Crystal  Symmetry  System  Functional  Remark  Result
trigonal Fr4Rb2Ag3Sb3  No. 147  -  ML-HSE06  -  electronic permittivity 6.33
tetragonal Ga2AsP  No. 115  vacant arsenic site (Vac_As)  ML-r2SCAN with HSE06 band edges  further charges may be stable  transition level above valence band (0/-1) 0.90 eV
monoclinic BaTh2S4  No. 11  (12-2) slab  ML-r2SCAN  -  surface energy 0.58 J/m²
Cmcm ScSi(001) with a Pnma SrNbO3(101) overlayer  -  -  ML-r2SCAN+rVV10  this method failed a lab check  work of separation 2.06 J/m²
GeO2/ZrO2-doped SiO2 glass (10 mol% GeO2 and 8 mol% ZrO2)  -  -  ML-r2SCAN  a learned potential made the glass  static dielectric constant 4.47
P63/mmc Mg(0001) with a P-3m1 Ta2C(0001) overlayer  -  -  ML-r2SCAN+rVV10  this method failed a lab check  work of separation 2.99 J/m²
P4/nmm LaSF(101) with a P63mc CdS(10-10) overlayer, fit 3  -  -  ML-r2SCAN+rVV10  this method failed a lab check  work of separation 0.72 J/m²
monoclinic Ca2P2O7  No. 12  -  ML-r2SCAN  -  electron effective mass 0.55 electron masses
Hf3PdY2  P3  (11-20) surface  ML-r2SCAN  -  work function 3.28 eV
Na2SiO3  P212121  Na migration by the vacancy mechanism, charge: 1, path: the easiest  ML-r2SCAN on a learned potential's paths  -  migration barrier 0.38 eV
P63/mmc InGaO3(11-20) on Fd-3m Ge(100), fit 2  -  -  ML-r2SCAN+rVV10 with HSE06 band edges  -  valence offset (film less substrate) -3.31 eV
Zn0.54Al0.46O0.52N0.48 glass  -  -  ML-r2SCAN  a learned potential made the glass  static dielectric constant 11.5
monoclinic Pu2Pb2O7  No. 12  -  ML-r2SCAN  -  electron effective mass 6.1 electron masses
cubic TaCoCuGa  No. 216  -  ML-r2SCAN  -  plasma frequency 1.74 eV
GaAs(100)–PdSn3 interface  -  -  ML-r2SCAN  -  interface energy 0.66 J/m²
Li2O-doped SiO2 glass (5.3 mol% Li2O)  -  -  ML-r2SCAN+rVV10  a learned potential made the glass  formation energy -2.94 eV/atom
trigonal Ti9VB2Sb6  No. 149  -  ML-r2SCAN  -  formation energy -0.63 eV per atom
rhombohedral HfGe2Te4  No. 166  -  ML-r2SCAN+rVV10  -  shear modulus 20.8 GPa
Mg2V2O7  P1  -  ML-r2SCAN  -  static dielectric constant 12.3
orthorhombic BiN2F5  No. 71  -  ML-r2SCAN+rVV10  -  bulk modulus 16.2 GPa
tetragonal CaCoZnP  No. 129  -  ML-r2SCAN  -  formation energy -0.63 eV per atom
tetragonal Ba3Nb5Pd15  No. 127  (Ba_Nb + Nb_Ba) defect complex, charge: 0  ML-r2SCAN  -  energy to exchange two nearby atoms 2.76 eV
rhombohedral Ca2HfZrAlMo2  No. 160  -  ML-r2SCAN  -  formation energy -0.04 eV per atom
triclinic MgMnZn7Se5S4  No. 2  -  ML-HSE06  -  electronic permittivity 5.47